Estimates, from a fitted model

# ML-estimated formation enthalpy [eV/atom]; ML-estimated modulus of rigidity [GPa]
HfGe3F10 -2.78 14.4
Cd2Cu -0.01 27.3
HfC0.705N0.235 -1.37 200
Ni2C2 0.16 94
LiSN -0.34 13.3
Tm2ZnTe4 -1.25 20.0
YbLiBr4 -2.00 10.1
TbS0.52Se0.48Br -2.22 17.2